Output of a DFT surrogate for known or invented materials (not simulated directly)

ML-r2SCAN with HSE06's shift predicts that a-(Y₂O₃)₀.₄₈₁(La₂O₃)₀.₃₇(SrO)₀.₁₄₈ (remark: a learned potential made the glass; this method failed a lab check) has an estimated band gap energy by the Tauc method of 5.00 eV.
ML-r2SCAN with HSE06's shift gives a-(Nb₂O₅)₀.₆₃₉(TiO₂)₀.₃₆₁ (remark: a learned potential made the glass; this method failed a lab check) an estimated band gap energy by the Tauc method of 4.12 eV.
ML-r2SCAN with HSE06's shift predicts that a-(Bi₂O₃)₀.₄₁₈(TeO₂)₀.₅₈₂ (remark: a learned potential made the glass; this method failed a lab check) has an estimated band gap energy by the Tauc method of 3.42 eV.
ML-r2SCAN with HSE06's shift gives a-Ge₁₇Sb₃₄P₅Se₄₄ (at.%) (remark: a learned potential made the glass; this method failed a lab check) an estimated band gap energy by the Tauc method of 0.75 eV.
ML-r2SCAN with HSE06's shift gives a-Ta₀.₆₁Si₀.₃₉O₂.₁₃₆N₀.₁₁₂ (remark: a learned potential made the glass; this method failed a lab check) an estimated band gap energy by the Tauc method of 4.52 eV.
ML-r2SCAN with HSE06's shift gives a-Mg₀.₅₅Si₀.₃Zr₀.₁₅O₀.₅₈N₀.₅₈ (remark: a learned potential made the glass; this method failed a lab check) an estimated band gap energy by the Tauc method of 3.83 eV.
ML-r2SCAN with HSE06's shift gives a-Ba₀.₆₄Y₀.₃₆O₀.₇₁₈N₀.₃₀₈ (remark: a learned potential made the glass; this method failed a lab check) an estimated band gap energy by the Tauc method of 2.62 eV.
ML-r2SCAN with HSE06's shift gives a-(SiO₂)₀.₆₂(TiO₂)₀.₃₈ (remark: a learned potential made the glass; this method failed a lab check) an estimated band gap energy by the Tauc method of 4.70 eV.
ML-r2SCAN with HSE06's shift predicts that a-(Al₂O₃)₀.₃₆₂(PbO)₀.₂₉₈(SiO₂)₀.₂₈₄(La₂O₃)₀.₀₅₇ (remark: a learned potential made the glass; this method failed a lab check) has an estimated band gap energy by the Tauc method of 4.42 eV.
ML-r2SCAN with HSE06's shift gives a-Ge₂₄Sb₂₂Te₅₄ (at.%) (remark: a learned potential made the glass; this method failed a lab check) an estimated band gap energy by the Tauc method of 0.51 eV.
ML-r2SCAN with HSE06's shift gives a-Zn₀.₄₁Zr₀.₃₂Hf₀.₂₇O₀.₆₃₆N₀.₆₃₆ (remark: a learned potential made the glass; this method failed a lab check) an estimated band gap energy by the Tauc method of 3.01 eV.
ML-r2SCAN with HSE06's shift predicts that a-Ge₄₇As₂₄Te₂₉ (at.%) (remark: a learned potential made the glass; this method failed a lab check) has an estimated band gap energy by the Tauc method of 0.37 eV.
ML-r2SCAN with HSE06's shift predicts that a-Ge₁₈Sb₁₁Te₅Se₆₆ (at.%) (remark: a learned potential made the glass; this method failed a lab check) has an estimated band gap energy by the Tauc method of 1.55 eV.
ML-r2SCAN with HSE06's shift predicts that amorphous La37Si30Ta26Hf7 oxide (remark: a learned potential made the glass; this method failed a lab check) has an estimated band gap energy by the Tauc method of 5.32 eV.
ML-r2SCAN with HSE06's shift gives amorphous Si63Hf26B11 oxynitride with 58% N (remark: a learned potential made the glass; this method failed a lab check) an estimated band gap energy by the Tauc method of 3.99 eV.
ML-r2SCAN with HSE06's shift gives a-(Ta₂O₅)₀.₄₇₆(TeO₂)₀.₃₈₇(Bi₂O₃)₀.₁₃₇ (remark: a learned potential made the glass; this method failed a lab check) an estimated band gap energy by the Tauc method of 4.13 eV.
ML-r2SCAN with HSE06's shift predicts that amorphous Ge53As21Sb8Te18 (remark: a learned potential made the glass; this method failed a lab check) has an estimated band gap energy by the Tauc method of 0.32 eV.
ML-r2SCAN with HSE06's shift predicts that a-(SiO₂)₀.₇₈₆(ZrO₂)₀.₁₉₄(Al₂O₃)₀.₀₂ (remark: a learned potential made the glass; this method failed a lab check) has an estimated band gap energy by the Tauc method of 6.00 eV.
ML-r2SCAN with HSE06's shift predicts that a-(TiO₂)₀.₃₃(ZrO₂)₀.₃₃(MgO)₀.₂(TeO₂)₀.₁₄ (remark: a learned potential made the glass; this method failed a lab check) has an estimated band gap energy by the Tauc method of 4.09 eV.
ML-r2SCAN with HSE06's shift gives a-Si₀.₆₆Sr₀.₂₈Al₀.₀₆O₁.₂₉₃N₀.₂₆₅ (remark: a learned potential made the glass; this method failed a lab check) an estimated band gap energy by the Tauc method of 5.54 eV.
ML-r2SCAN with HSE06's shift predicts that amorphous Y68Nb14Al13Co5 oxide (remark: a learned potential made the glass; this method failed a lab check) has an estimated band gap energy by the Tauc method of 4.49 eV.
ML-r2SCAN with HSE06's shift predicts that a-Si₀.₄₁La₀.₃Zr₀.₂₉O₀.₉₈₄N₀.₅₇₈ (remark: a learned potential made the glass; this method failed a lab check) has an estimated band gap energy by the Tauc method of 3.78 eV.
ML-r2SCAN with HSE06's shift predicts that amorphous Si36Co32P26La6 oxide (remark: a learned potential made the glass; this method failed a lab check) has an estimated band gap energy by the Tauc method of 4.59 eV.
ML-r2SCAN with HSE06's shift predicts that a-(TeO₂)₀.₇₇₃(HfO₂)₀.₁₉₆(In₂O₃)₀.₀₃₁ (remark: a learned potential made the glass; this method failed a lab check) has an estimated band gap energy by the Tauc method of 3.68 eV.
ML-r2SCAN with HSE06's shift predicts that a-(HfO₂)₀.₄₈(WO₃)₀.₃₅₁(La₂O₃)₀.₁₇ (remark: a learned potential made the glass; this method failed a lab check) has an estimated band gap energy by the Tauc method of 4.35 eV.
ML-r2SCAN with HSE06's shift gives amorphous Hf63Ti31Mg6 oxide (remark: a learned potential made the glass; this method failed a lab check) an estimated band gap energy by the Tauc method of 4.30 eV.
ML-r2SCAN with HSE06's shift predicts that a-(Ta₂O₅)₀.₄₄(La₂O₃)₀.₃₄(Al₂O₃)₀.₂₂ (remark: a learned potential made the glass; this method failed a lab check) has an estimated band gap energy by the Tauc method of 5.08 eV.
ML-r2SCAN with HSE06's shift gives amorphous Ge46As13Se41 (remark: a learned potential made the glass; this method failed a lab check) an estimated band gap energy by the Tauc method of 0.75 eV.
ML-r2SCAN with HSE06's shift gives a-(Al₂O₃)₀.₈₀₂(MgO)₀.₁₉₈ (remark: a learned potential made the glass; this method failed a lab check) an estimated band gap energy by the Tauc method of 5.35 eV.
ML-r2SCAN with HSE06's shift predicts that a-Al₀.₃₅Sr₀.₂₅Ta₀.₂₃Sc₀.₁₇O₀.₇₂₁N₀.₅₉ (remark: a learned potential made the glass; this method failed a lab check) has an estimated band gap energy by the Tauc method of 3.67 eV.
ML-r2SCAN with HSE06's shift predicts that a-Al₀.₆₂Si₀.₂₄Ca₀.₁₄O₀.₉₄₃N₀.₄₀₄ (remark: a learned potential made the glass; this method failed a lab check) has an estimated band gap energy by the Tauc method of 4.99 eV.
ML-r2SCAN with HSE06's shift predicts that a-Sb₃₉Te₃₆S₂₅ (at.%) (remark: a learned potential made the glass; this method failed a lab check) has an estimated band gap energy by the Tauc method of 0.94 eV.